Estimated by a model fitted to DFT

compound & symmetry & system & theory & remark & result \\
\hline
gallium(III) antimonide-I & - & complex formed by an oxygen-for-antimony substitution and a tellurium-for-antimony substitution & estimated hybrid DFT (HSE06) & - & pair binding energy (O$_{\mathrm{Sb}}^{•}$ + Te$_{\mathrm{Sb}}^{•}$ → (O$_{\mathrm{Sb}}$–Te$_{\mathrm{Sb}}$)$^{••}$, energy released on pairing) 0 eV \\
garnet Y$_{3}$Al$_{5}$O$_{12}$ & - & vacancy-assisted diffusion of substitutional arsenic on oxygen sites, q = +1 & ML-estimated hybrid DFT (HSE06) & - & migration barrier 2.21 eV \\
zincblende indium(III) phosphide & F$\bar{4}$3m & complex formed by a scandium-for-indium substitution and a phosphorus monovacancy & ML-estimated hybrid DFT (HSE06) & shallow levels aren't counted & transition level ε(+3/+1) measured from the VBM 0.19 eV \\
diamond-cubic germanium & - & Re$_{\mathrm{i}}$ migration, q = +1 & ML-estimated hybrid DFT (HSE06) & - & migration barrier 1.03 eV \\
2H-molybdenum(IV) sulfide & P6$_{3}$/mmc & complex formed by an interstitial fluorine atom and an interstitial manganese atom & ML-predicted hybrid DFT (HSE06) & - & pair binding energy (F$_{\mathrm{i}}$′ + Mn$_{\mathrm{i}}^{••}$ → (F$_{\mathrm{i}}$–Mn$_{\mathrm{i}}$)$^{•}$, energy released on pairing) 0.91 eV \\
tetragonal SrTiO3 & I4/mcm & Al on Ti's site next to C on Ti's site & estimated hybrid DFT (HSE06) & shallow levels aren't counted & transition level ε(0/-1) measured from the VBM 0.58 eV \\
θ-aluminium oxide & - & complex formed by a carbon-for-oxygen substitution and an oxygen monovacancy & ML-hybrid DFT (HSE06) & - & pair binding energy (neutral pair from neutral constituents, energy released on pairing) 1.32 eV \\
h-boron nitride & - & complex formed by nitrogen on the boron site and an interstitial manganese atom & estimated hybrid DFT (HSE06) & - & pair binding energy (N$_{\mathrm{B}}$′ + Mn$_{\mathrm{i}}^{×}$ → (N$_{\mathrm{B}}$–Mn$_{\mathrm{i}}$)′, energy released on pairing) 3.58 eV \\
HfO$_{2}$ (hafnium dioxide) & Pca2$_{1}$ & complex formed by an interstitial cobalt atom and an interstitial chromium atom & ML-predicted hybrid DFT (HSE06) & - & pair binding energy (neutral pair from neutral constituents, energy released on pairing) 0.55 eV \\
rutile titania & - & complex formed by a beryllium-for-titanium substitution and a germanium-for-titanium substitution & surrogate hybrid DFT (HSE06) & shallow levels aren't counted & transition level ε(0/-2) measured down from the CBM 2.67 eV \\
3C-carborundum & - & Bi$_{\mathrm{i}}$ migration, q = +1 & ML-predicted DFT (r2SCAN) & - & migration barrier 2.21 eV \\
rutile stannic oxide & - & complex formed by a carbon-for-tin substitution and a niobium-for-tin substitution & ML-estimated hybrid DFT (HSE06) & - & pair binding energy (neutral pair from neutral constituents, energy released on pairing) 0.52 eV \\
TiSi2 & Fddd & O migration by the vacancy mechanism, C54, on Ti's site, paired with a vacancy of Ti & ML-predicted DFT (r2SCAN) & - & migration barrier 4.32 eV \\
rhombohedral lanthanum aluminum oxide & - & complex formed by a cadmium-for-aluminum substitution and a tin-for-aluminum substitution & surrogate hybrid DFT (HSE06) & - & pair binding energy (Fermi level at the conduction band minimum, energy released on pairing) 0.05 eV \\
ceria (cerium(IV) oxide) & - & complex formed by a gallium-for-cerium substitution and an interstitial nitrogen atom & estimated hybrid DFT (HSE06) & - & pair binding energy (neutral pair from neutral constituents, energy released on pairing) 2.58 eV \\
HfSiO$_{4}$ (hafnium orthosilicate) & I4$_{1}$/amd & complex formed by a gallium-for-silicon substitution and an interstitial hydrogen atom & ML-predicted hybrid DFT (HSE06) & - & pair binding energy (Fermi level at the valence band maximum, energy released on pairing) 0.19 eV \\
ZnTe & F-43m & Pt migration by the interstitial mechanism, zinc-blende, charge 0 & ML-DFT (r2SCAN) & - & migration barrier 0.55 eV \\
hexagonal gallium(III) nitride & - & complex formed by an interstitial beryllium atom and an interstitial iron atom & surrogate hybrid DFT (HSE06) & shallow levels aren't counted & transition level ε(+4/+3) measured from the VBM 0.22 eV \\
zinc-blende GaAs & F-43m & P on Ga's site next to interstitial C & ML-predicted hybrid DFT (HSE06) & - & pair binding energy (P$_{\mathrm{Ga}}^{×}$ + C$_{\mathrm{i}}^{×}$ → (P$_{\mathrm{Ga}}$–C$_{\mathrm{i}}$)$^{×}$, energy released on pairing) 1.66 eV \\
wurtzite BeO & P63mc & Si on Be's site next to interstitial H & ML-hybrid DFT (HSE06) & - & pair binding energy (Si$_{\mathrm{Be}}^{×}$ + H$_{\mathrm{i}}$′ → (Si$_{\mathrm{Be}}$–H$_{\mathrm{i}}$)′, energy released on pairing) 1.32 eV \\
ZrSiO4 & I41/amd & Ta on Zr's site next to Te on O's site & ML-estimated hybrid DFT (HSE06) & shallow levels aren't counted & transition level ε(0/-1) measured from the VBM 5.49 eV \\
Si$_{2}$N$_{2}$O (disilicon dinitride oxide) & Cmc2$_{1}$ & complex formed by a cadmium-for-silicon substitution and a silicon monovacancy & surrogate hybrid DFT (HSE06) & - & pair binding energy (neutral pair from neutral constituents, energy released on pairing) 2.69 eV \\
cuprite (dicopper oxide) & - & complex formed by an arsenic-for-copper substitution and an interstitial lithium atom & ML-estimated hybrid DFT (HSE06) & - & pair binding energy (As$_{\mathrm{Cu}}^{×}$ + Li$_{\mathrm{i}}^{•}$ → (As$_{\mathrm{Cu}}$–Li$_{\mathrm{i}}$)$^{•}$, energy released on pairing) 0.29 eV \\
rocksalt titanium mononitride & - & vacancy-assisted diffusion of substitutional phosphorus on titanium sites & ML-DFT (r2SCAN) & - & migration barrier 3.5 eV \\
cubic boron monoarsenide & - & complex formed by an aluminum-for-boron substitution and a silicon-for-arsenic substitution & ML-estimated hybrid DFT (HSE06) & shallow levels aren't counted & transition level ε(0/-1) measured down from the CBM 1.63 eV \\
MgO (magnesia) & Fm$\bar{3}$m & complex formed by magnesium on the oxygen site and an yttrium-for-magnesium substitution & ML-hybrid DFT (HSE06) & shallow levels aren't counted & transition level ε(+1/0) measured down from the CBM 2.38 eV \\
beta-gallia & - & complex formed by a silver-for-gallium substitution and a tin-for-gallium substitution & ML-hybrid DFT (HSE06) & - & pair binding energy (Ag$_{\mathrm{Ga}}^{×}$ + Sn$_{\mathrm{Ga}}^{•}$ → (Ag$_{\mathrm{Ga}}$–Sn$_{\mathrm{Ga}}$)$^{•}$, energy released on pairing) 0.12 eV \\
2H-tungsten(IV) selenide & P6$_{3}$/mmc & complex formed by a beryllium-for-tungsten substitution and a tellurium-for-selenium substitution & ML-predicted hybrid DFT (HSE06) & - & pair binding energy (Be$_{\mathrm{W}}$′′′ + Te$_{\mathrm{Se}}^{×}$ → (Be$_{\mathrm{W}}$–Te$_{\mathrm{Se}}$)′′′, energy released on pairing) 0.21 eV \\
diamond cubic Si & Fd-3m & interstitial Si next to interstitial Si & ML-hybrid DFT (HSE06) & - & pair binding energy (Fermi level at the conduction band minimum, energy released on pairing) 3.55 eV \\
2H-aluminium nitride & - & complex formed by a barium-for-aluminum substitution and a zinc-for-aluminum substitution & surrogate hybrid DFT (HSE06) & - & pair binding energy (neutral pair from neutral constituents, energy released on pairing) 1.02 eV \\
ordered Hf$_{0.5}$Zr$_{0.5}$O$_{2}$ & Pc & complex formed by a nitrogen-for-oxygen substitution and oxygen on the zirconium site, ordered alloy & ML-predicted hybrid DFT (HSE06) & - & pair binding energy (N$_{\mathrm{O}}^{•••}$ + O$_{\mathrm{Zr}}^{••}$ → (N$_{\mathrm{O}}$–O$_{\mathrm{Zr}}$)$^{•••••}$, energy released on pairing) 2.67 eV \\
zincblende Si$_{0.5}$Ge$_{0.5}$ & - & complex formed by a phosphorus-for-silicon substitution and silicon on the germanium site, ordered alloy & ML-predicted hybrid DFT (HSE06) & - & pair binding energy (P$_{\mathrm{Si}}^{•}$ + Si$_{\mathrm{Ge}}^{×}$ + e⁻ → (P$_{\mathrm{Si}}$–Si$_{\mathrm{Ge}}$)$^{×}$, energy released on pairing) 0.29 eV \\